Rough figures, taken from calculations and perturbed at random

crystal  system  theory  remark  result
cubic zinc selenide  nearest-neighbor In_Zn–H_i pair  approximate HSE06  -  binding energy of the complex (> 0 is attractive) for Fermi energy at mid-gap -0.27 eV
m-hafnium oxide  nearest-neighbor La_Hf–Lu_Hf pair  approximate HSE06  the host may rearrange around La_Hf–Lu_Hf(+1); the host may rearrange around La_Hf–Lu_Hf(0)  donor ionization energy (0/1+) 4.76 eV